Machine-learning estimates, not calculations

crystal, theory, remark, work of separation W_sep [J m⁻²]
Cu3Al (001) grown on Mg (10-10), estimated r²SCAN+rVV10, -, 2.17
Fm-3m Cu(110) on Fm-3m YH2(111), estimated r²SCAN+rVV10, -, 1.92
Ta (110)/rutile-type IrO2 (110) interface, estimated r²SCAN+rVV10, "this method has passed no lab check, and failed one on pairs that react", 4.99
Bi2SiO5 (110) grown on CdP2 (100), estimated r²SCAN+rVV10, -, 0.82
Cu2MgSiS4 (010) grown on Li2CeP2 (0001), estimated r²SCAN+rVV10, -, 0.45
Pt (001)/B-terminated aluminium diboride-type ScB2 (0001) interface, estimated r²SCAN+rVV10, "this method has passed no lab check, and failed one on pairs that react", 5.12
Ba3SnO (111) grown on Sr3GaN3 (0001), estimated r²SCAN+rVV10, this method failed a lab check: work of separation, 1.44
Pm-3m YPt3(100) on Fm-3m NaF(100), estimated r²SCAN+rVV10, this method failed a lab check: work of separation, 0.56
R-3m Ba2NF(0001) on I4/mmm Th2N2Te(101), estimated r²SCAN+rVV10, -, 0.75
Ti5Si3 (10-10) grown on LiZn (110), estimated r²SCAN+rVV10, -, 2.7
Ti (0001) grown on Pt3Ge (112), estimated r²SCAN+rVV10, -, 5.21
Nb5N6 (0001) grown on FePd (101), estimated r²SCAN+rVV10, -, 2.41
HgIn (11-20) grown on ZnSiO3 (110), estimated r²SCAN+rVV10, this method failed a lab check: work of separation, 0.66
I41/amd Sn(100) on Cmc21 Mg2PN3(100), estimated r²SCAN+rVV10, this method failed a lab check: work of separation, 0.75
rhombohedral GeTe (11-20) grown on InS (101), estimated r²SCAN+rVV10, -, 0.44
HfIr3 (100) grown on NiGe (001), estimated r²SCAN+rVV10, -, 4.13